CsSbAs2O7 (P2_1/c, #14) | ML-r2SCAN+U | conduction-band effective mass: 1.41 m₀